Estimates for ideal, clean interfaces

Q: What does ML-predicted r2SCAN+rVV10 give for the scheelite-type CaWO4(112)–Re(0001) interface (remark: this method failed a lab check: a work of adhesion's change between two substrates)?
A: The reversible work per unit area to separate the interface into two free surfaces is 0.93 J m-2.

Q: What does ML-predicted r2SCAN+rVV10 give for AuZn(110)/Mg(0001)?
A: The work per unit area to separate the interface into two free surfaces is 2.09 J m-2.

Q: What does ML-predicted r2SCAN+rVV10 give for the ZrO2(001) (tetragonal zirconia type)–Tl(0001) interface (remark: this method failed a lab check: a work of adhesion's change between two substrates)?
A: The reversible work per unit area to separate the interface into two free surfaces is 0.47 J m-2.

Q: What does ML-predicted r2SCAN+rVV10 give for LaNbO4(110)/AgYTe2(001)?
A: The work per unit area to separate the interface into two free surfaces is 0.57 J m-2.

Task: estimate the ML-predicted r2SCAN+rVV10 result for LaPt2(111)/Bi2Te2Se(0001) (remark: this method failed a lab check: work of separation).
Answer: work per unit area to separate the interface into two free surfaces 1.42 J m-2

Task: estimate the ML-predicted r2SCAN+rVV10 result for P4/mmm NbRu(101) on Fm-3m Cu(100).
Answer: work per unit area to separate the interface into two free surfaces 3.97 J m-2

Q: What does ML-predicted r2SCAN+rVV10 give for Mo(110)/Sr2Si(001) (remark: this method failed a lab check: work of separation)?
A: The work per unit area to separate the interface into two free surfaces is 2.14 J m-2.

Task: estimate the ML-predicted r2SCAN+rVV10 result for ZrAl3(101)/Au(111).
Answer: work per unit area to separate the interface into two free surfaces 3.11 J m-2

Q: What does ML-predicted r2SCAN+rVV10 give for the rock salt-type TaC(110)–Pb(001) interface (remark: this method has passed no lab check, and failed one on pairs that react)?
A: The reversible work per unit area to separate the interface into two free surfaces is 2.09 J m-2.

Q: What does ML-predicted r2SCAN+rVV10 give for P4/mmm FeNi(001) on I23 Bi12GeO20(100) (remark: this method failed a lab check: work of separation)?
A: The work per unit area to separate the interface into two free surfaces is 1.75 J m-2.

Q: What does ML-predicted r2SCAN+rVV10 give for Zn(0001) on TiO2-ended SrTiO3(001) (cubic perovskite structure) (remark: this method failed a lab check: a work of adhesion's change between two substrates)?
A: The reversible work per unit area to separate the interface into two free surfaces is 0.69 J m-2.

Q: What does ML-predicted r2SCAN+rVV10 give for Ca(001) on SrMoO4(001) (scheelite structure) (remark: this method failed a lab check: a work of adhesion's change between two substrates)?
A: The reversible work per unit area to separate the interface into two free surfaces is 1.06 J m-2.